Machine-learning estimates, not calculations

{"formula": "film of tetragonal pentatantalum trisilicide (110) on cubic hafnium oxide (110)", "xc": "ML-r2SCAN+rVV10", "remark": "this method failed a lab check: work of separation", "work of separation [J/m²]": 2.55}
{"formula": "film of bcc niobium(110) on B2 YAg(110)", "xc": "ML-r2SCAN+rVV10", "work of separation [J/m²]": 2.73}
{"formula": "film of cubic hafnium dodecaboride (100) on orthorhombic magnesium silicon nitride (010)", "xc": "ML-r2SCAN+rVV10", "remark": "this method failed a lab check: work of separation", "work of separation [J/m²]": 3.73}
{"formula": "film of cubic MgPd(110) on hexagonal magnesium(0001)", "xc": "ML-r2SCAN+rVV10", "work of separation [J/m²]": 1.86}
{"formula": "P63/mmc Pm(0001) on Im-3m Nb(110)", "xc": "ML-r2SCAN+rVV10", "work of separation [J/m²]": 2.88}
{"formula": "film of orthorhombic AlGaN2(110) [wurtzite (10-10)] on fluorite calcium fluoride (111)", "xc": "ML-r2SCAN+rVV10", "work of separation [J/m²]": 1.16}
{"formula": "film of fcc gold(100) on cubic LaZn(110)", "xc": "ML-r2SCAN+rVV10", "work of separation [J/m²]": 2.88}
{"formula": "R-3m Ba2PCl(10-14) on F-43m CdTe(100)", "xc": "ML-r2SCAN+rVV10", "work of separation [J/m²]": 0.86}
{"formula": "film of orthorhombic Hf3AlN(010) on tetragonal niobium arsenide (001)", "xc": "ML-r2SCAN+rVV10", "work of separation [J/m²]": 4.61}
{"formula": "film of hexagonal niobium nitride (10-11) on CsCl-type YbIn(110)", "xc": "ML-r2SCAN+rVV10", "work of separation [J/m²]": 2.66}
{"formula": "vanadium(110) coating on Nb-terminated Nb2AlC(0001) (211 MAX type)", "xc": "ML-r2SCAN+rVV10", "remark": "this method has passed no lab check, and failed one on pairs that react", "work of separation [J/m²]": 5.3}
{"formula": "P4/mmm BaNb4O6(100) on P21/c NdSe2(100)", "xc": "ML-r2SCAN+rVV10", "remark": "this method failed a lab check: work of separation", "work of separation [J/m²]": 1.9}
{"formula": "Aem2 Ta3S2(010) on Fm-3m CaS(100)", "xc": "ML-r2SCAN+rVV10", "remark": "this method failed a lab check: work of separation", "work of separation [J/m²]": 0.33}
{"formula": "film of WC-type molybdenum phosphide (0001) on zircon-type hafnium silicate (101)", "xc": "ML-r2SCAN+rVV10", "remark": "this method failed a lab check: work of separation", "work of separation [J/m²]": 1.79}
{"formula": "film of orthorhombic lead zirconate (001) on hexagonal InGaO3(11-20)", "xc": "ML-r2SCAN+rVV10", "work of separation [J/m²]": 2.07}
{"formula": "Pbcn W2C(101) on Fm-3m K2PtCl6(111)", "xc": "ML-r2SCAN+rVV10", "remark": "this method failed a lab check: work of separation", "work of separation [J/m²]": 1.78}
{"formula": "Fd-3m LaNi2(111) on F-43m TaRuSb(100)", "xc": "ML-r2SCAN+rVV10", "remark": "this method failed a lab check: work of separation", "work of separation [J/m²]": 2.25}
{"formula": "film of cubic TiIr3(111) on hexagonal molybdenum ditelluride (0001)", "xc": "ML-r2SCAN+rVV10", "remark": "this method failed a lab check: work of separation", "work of separation [J/m²]": 1.61}
{"formula": "film of rhombohedral Ti5Al2C3(0001) on tetragonal iron palladium (101)", "xc": "ML-r2SCAN+rVV10", "work of separation [J/m²]": 4.49}
{"formula": "I-42d CuBSe2(110) on Pca21 HfO2(110)", "xc": "ML-r2SCAN+rVV10", "work of separation [J/m²]": 1.06}
{"formula": "Fddd TiSi2(111) on P63/mmc VP(10-10)", "xc": "ML-r2SCAN+rVV10", "work of separation [J/m²]": 2.44}
{"formula": "film of orthorhombic dinickel germanide (001) on B27-TiB(001)", "xc": "ML-r2SCAN+rVV10", "work of separation [J/m²]": 4.73}
{"formula": "film of cubic cesium hydride (100) on tetragonal CdZnTe2(001) [zincblende (100)]", "xc": "ML-r2SCAN+rVV10", "work of separation [J/m²]": 0.76}
{"formula": "film of C15 LuIr2(111) on tetragonal zinc cyanamide (100)", "xc": "ML-r2SCAN+rVV10", "remark": "this method failed a lab check: work of separation", "work of separation [J/m²]": 2.03}